| formula | symmetry | theory | result |
|---|---|---|---|
| RbPtBrO6 | P312 | ML-r²SCAN | effective hole mass 8.8 m0 |
| Fr2TlYCl6 | Fm-3m | ML-r2SCAN+rVV10 | estimated bandgap 4.53 eV |
| V2MoO8(010)/MnPS3(001) heterostructure | - | ML-r2SCAN+rVV10 with HSE06 band edges | valence band offset (V2MoO8 relative to MnPS3) -1.07 eV |
| Ge2BiRhN2O2 | P2_1, no. 4 | ML-r2SCAN and HSE06 | static k value 14.7 |